Estimates, from a fitted model

# ML-estimated band-gap energy [eV]; ML-estimated Debye temperature θ_D [kelvin]; ML-estimated bulk modulus B [GPa]
KSe 1.7 188 18.3
MoPdO4 1.5 271 58
In0.5Al0.5NbO4 4.3 518 180
Rb0.8K0.2SnAs 0.62 195 28.5
Al1.88Ga0.12C3 2.1 771 159
GdLaO3 5.6 384 135
KLaCdSe3 2.6 180 26.8
Rb0.6K1.4AgAs3Se6 1.7 164 19.5